# Machine-learning estimates for known or invented materials (not first-principles results)

1. DyZr2Si2 in I4/mmm: ML-DFT (r2SCAN) phonon-limited resistivity at 300 K 37.9 μΩ cm
2. film of Yb3Si5 on c-BN(110): ML-r2SCAN with HSE06 band edges (remark: this method failed a lab check) electron barrier 2.18 eV
3. AlBO3 in Pnma, (100) slab, from the bulk band edges: ML-hybrid DFT (HSE06) ionization energy 9.38 eV
4. ZnGa2SnN4 in Pc: ML-r2SCANh electronic permittivity 5.77
5. K2GeTe3 in Cmce: ML-DD-r2SCANH with spin-orbit coupling predicted band gap 1.59 eV
6. AlV3S9 in C2/c: ML-hybrid DFT (HSE06) electronic permittivity 7.18
7. Tl2Mo(H2La2O7)2·2H2O in P-1: ML-r2SCAN+U+rVV10 electron effective mass 0.87 electron masses
8. TlBa3SrSiS4 in I-4: ML-hybrid DFT (HSE06) predicted band gap 0.75 eV